Learned estimates of DFT results

Task: estimate the ML-HSE06 result for the (0001) surface of YFeSeO6 (P-31c) (from the bulk band edges).
Answer: ionization potential 7.3 eV

Q: What does ML-r²SCAN+rVV10 give for Ca$_3$Ni$_3$Al (#63)?
A: The bulk modulus is 62 GPa.